* SrCaMg₂Zr₂Sn₆ (P1̄, No. 2): ML-r2SCAN bulk over shear modulus 1.7
* AlRhTaO₆ (P4₂nm, No. 102): ML-r2SCAN bulk over shear modulus 2.2
* ScIn₇ (Fm3̄m, No. 225): ML-r2SCAN bulk over shear modulus 5.4
* Sc5SbS4 (Immm): ML-r2SCAN bulk over shear modulus 1.8
* Ba2Ca4Nb3Sb3O18 (Pmm2): ML-r2SCAN bulk over shear modulus 1.7
* Mg₆GeO₈ (Fm3̄m, No. 225): ML-r2SCAN+U bulk over shear modulus 1.3
* Y₉LuMg₆In₃Ir₈Ru₃ (P1̄, No. 2): ML-r2SCAN bulk over shear modulus 2.7
* Mg₃Ni₈Sn (R3m, No. 160): ML-r2SCAN bulk over shear modulus 2.3
* Sm₂Ga₃Cu₄As₆Pd₁₆ (R3̄m, No. 166): ML-r2SCAN bulk over shear modulus 3.8
* Pa₂GeO₆ (P2₁/m, No. 11): ML-r2SCAN bulk over shear modulus 1.9
* Ca2Pd4AuSi3 (R-3m): ML-r2SCAN bulk over shear modulus 4.3
* SrMgB4C8 (I4/mcm): ML-r2SCAN bulk over shear modulus 1.6
* CrCoSi2 (P21): ML-r2SCAN bulk over shear modulus 1.7
* SrSmMnO₄ (I4mm, No. 107): ML-r2SCAN+U bulk over shear modulus 1.9
* In3Ga8Co5B2C (Cmcm): ML-r2SCAN bulk over shear modulus 1.9
* Ba₂Pd₂Al (C2/c, No. 15): ML-r2SCAN bulk over shear modulus 2.5